Approximate values from a learned model for known or invented materials.

With ML-r2SCAN meta-GGA, we obtain for the HfO₂/Lu₃Sn interface, with 2 interfacial O atoms per nm² (remark: a learned potential made the glass; this method failed a lab check) an effective work function of 3.34 eV.

With ML-r2SCAN meta-GGA, we obtain for the ZrO₂/IrTl interface (remark: a learned potential made the glass; this method failed a lab check) an effective work function of 4.07 eV.

Calculations on the SiO₂/Ni₃Cd interface with ML-r2SCAN meta-GGA (remark: a learned potential made the glass; this method failed a lab check) yield an effective work function of 3.96 eV.

With ML-r2SCAN meta-GGA, we obtain for largely disordered Ca3Mo on amorphous Al2O3 with 4.5 O/nm² between them (remark: a learned potential made the glass; this method failed a lab check) an effective work function of 3.13 eV.